Estimated by a model fitted to DFT

compound	method	interface separation energy [J m-2]
fcc Th(100) on a cubic FeNi3(111) substrate	surrogate r²SCAN+rVV10	3.7